# Properties predicted by machine learning for possibly hypothetical materials (not calculations)

ML-HSE06 hybrid DFT predicts that I at the Te position in MgHg2CdTe4 (I-42m, No. 121) (remark: further charges may be stable) has an E(0/1+) - E_VBM of 1.1 eV.
ML-r2SCAN meta-GGA gives non-crystalline 39.8GeO2·36.6TiO2·18.8TeO2·4.7Al2O3 (remark: a learned potential made the glass) a static k value of 13.
ML-r2SCAN meta-GGA predicts that PdSn2 (P31m, No. 157) has a ρ(300 K) of 19 micro-ohm cm.
ML-r2SCAN meta-GGA predicts that Dy3HgGaS7 (C2) has an electron effective mass m* of 0.7 mₑ.